Crystal	Method	Schottky barrier Φn [eV]
Ag (111)/La-terminated La2SiO5 (010)	ML-r²SCAN+rVV10 with HSE06 band edges	2.6
Sb (0001)/MgAl2O4 (001)	ML-r²SCAN+rVV10 with HSE06 band edges	3.8
In(101) on HfGeO4(001) (scheelite structure)	ML-r²SCAN+rVV10 with HSE06 band edges	1.4
Ir (111)/AlF3 (11−20)	ML-r²SCAN+rVV10 with HSE06 band edges	2.3
Cu (111)/CaZrO3 (001)	ML-r²SCAN+rVV10 with HSE06 band edges	1.9
Ag (001)/BeAl2O4 (100)	ML-r²SCAN+rVV10 with HSE06 band edges	5.3
TiAl (101)/MgGa2O4 (001)	ML-r²SCAN+rVV10 with HSE06 band edges	0.8
Ru (0001)/BeAl2O4 (100)	ML-r²SCAN+rVV10 with HSE06 band edges	5.3
CuPd (110)/ZnWO4 (010)	ML-r²SCAN+rVV10 with HSE06 band edges	0.9
TiN (001)/Nb2O5 (100)	ML-r²SCAN+rVV10 with HSE06 band edges	0.4
Ga (010)/Nb2O5 (110)	ML-r²SCAN+rVV10 with HSE06 band edges	0.7
Pb (111)/BaO-terminated BaSnO3 (001)	ML-r²SCAN+rVV10 with HSE06 band edges	-0.1